Surrogate-model predictions for real and hypothetical materials.

KTaO3/NaSbO3 on a (001) SrTiO3 substrate / an ML model of a dielectric-dependent hybrid+SOC (remark: this method failed a lab check) / hole barrier from the first layer into the second 0.53 eV
Y2Co2O7 (space group Fd-3m, #227) / ML-HSE06, on the structure from r²SCAN / electronic permittivity 7.90
Sr4Zn3Ag2Sn14Ir12 (space group R-3m, #166) / ML-PBEsol / shear modulus 45.3 GPa
Tl5CrBr8 (space group Cmmm, #65) / ML-r²SCAN+U+rVV10 / formation energy -0.90 eV per atom
Pnma SrSnO3(010) on I-42d CuAlTe2(110) / ML-r²SCAN+rVV10 (remark: this method failed a lab check) / work of separation 1.19 J/m²
Be4Ag2SnGeS9 (space group P23), As on S's site / ML-DD-RSH-CAM (remark: further charges may be stable) / transition level above valence band (0/-1) 1.75 eV
W2Be2C3 (space group P63/mmc) / ML-r2SCAN / phonon-limited resistivity at 300 K 19.8 μΩ cm
Mo2Os7C (space group P-6m2, #187) / ML-r2SCAN / shear modulus 240 GPa
Sr6LaCr(BO3)6 (space group R-3, #148) / ML-HSE06 / estimated band gap 5.38 eV
hafnium (space group P63/mmc, #194), dilute Cr impurity / ML-r2SCAN / heat of solution from its element 0.82 eV
LaGaO3/KTa0.5Nb0.5O3 on a (001) SrTiO3 substrate / an ML model of a dielectric-dependent hybrid+SOC (remark: this method failed a lab check) / electron barrier from the first layer into the second -2.44 eV
LaOVSe2 (space group P4/nmm, #129), neutral vanadium-site vacancy (v_V), V-rich / ML-r²SCAN+rVV10 / formation energy 2.99 eV
Mg2Mo2B3 (space group C2/m, #12) / ML-r2SCAN / estimated band gap 0.00 eV
Ti2Au5As2 (space group Cmcm, #63) / ML-r²SCAN+rVV10 / plasma frequency 2.68 eV
hafnium diselenide (space group Pc, #7), silicon incorporated on the hafnium sublattice (SiHf), in the growth that favours it most / ML-r²SCAN+rVV10 with HSE06 band edges (remark: further charges may be stable) / formation energy with Fermi level in mid gap 1.11 eV
V3Al5O12 (space group R3, #146), temperature: 300 / ML-r2SCAN / mean lattice thermal conductivity with one isotope of each element at 300 K by the Boltzmann equation in r2SCAN 12.8 W/(m K)
CuIn2AsTe2 (space group I-4m2, #119) / ML-r²SCAN+rVV10 / bulk modulus 54 GPa
a-ZrO2/crystalline RuTa interface, with 7 interfacial O atoms per nm² / ML-r2SCAN (remark: a learned potential made the glass; this method failed a lab check) / effective work function 4.29 eV
Ca3ReH7 (space group P63/mmc, #194) / ML-HSE06 / estimated band gap 2.51 eV
Mg7Ag2In (space group I4/mmm), (103) surface / ML-r²SCAN+rVV10 / surface energy 0.92 J/m²
Mg2AlSi9N12 (space group Amm2) / ML-r2SCAN / bulk modulus 184 GPa
Sr6MgSn(AlO3)6 (space group R-3m, #166) / ML-HSE06 / estimated band gap 5.26 eV
(0001)-oriented TaAlV6N2 surface (space group R-3m, #166) / ML-PBEsol / surface energy 2.83 J/m²
rhombohedral KDyS2 (0001)/cubic Ar (110) / ML-r²SCAN+rVV10 (remark: this method failed a lab check) / work of separation 0.12 J/m²
hexagonal WC (11-20)/cubic PbSe (110) Schottky contact, fit 2 / ML-r²SCAN+rVV10 with HSE06 band edges (remark: this method failed a lab check) / electron barrier -0.24 eV
Na(110) on CeO2(111) (fluorite structure) / ML-r²SCAN+rVV10 with HSE06 band edges / electron barrier 0.66 eV
LaGe4Si3 (space group R-3m, #166) / ML-r2SCAN / estimated band gap 0.00 eV
Mg20As12Ge68 glass / ML-HSE06 (remark: a learned potential made the glass) / estimated gap without tail states 1.82 eV
ordered LiMg1.5Zn1.5C3N9 (space group P-4m2, #115) / ML-r2SCAN / bulk modulus 73 GPa
B2 NdZn (100)/cubic BaS (100) Schottky contact, fit 2 / ML-r²SCAN+rVV10 with HSE06 band edges (remark: this method failed a lab check; 4f levels left out) / electron barrier 0.29 eV
BaPt3O6 (space group Pc, #7) / ML-r2SCAN / formation energy -1.12 eV per atom
orthorhombic LaAsTe (001) on scheelite-type CaWO4 (001) / ML-r²SCAN+rVV10 with HSE06 band edges / valence offset (film less substrate) 4.76 eV